Neural-network predictions (not first-principles results)

SrZrF6 [R-3]
functional: ML-r2SCAN shifted to the HSE06 gap
long-wavelength birefringence: 0.006